{"compound": "Nb₃RhS₆(0001)", "space_group": "No. 182", "method": "an ML model of the study of adsorption in HSE06 (starting from r2SCAN+rVV10's structures)", "HSE06 adsorption energy of S [eV]": -0.23}
{"compound": "Al₃V(1 2 0)", "space_group": "No. 8", "method": "ML-RPBE", "RPBE Ead(OH) [eV]": -1.01}
{"compound": "Zn₃CdSb₂C₆(0 0 1)", "space_group": "No. 4", "method": "an ML model of the study of adsorption in HSE06 (starting from r2SCAN+rVV10's structures)", "HSE06 adsorption energy of O [eV]": 1.16}
{"compound": "Na₅Ge₂O₆(101̄0)", "space_group": "No. 162", "method": "ML-RPBE", "E_ads(C) from RPBE [eV]": 4.31}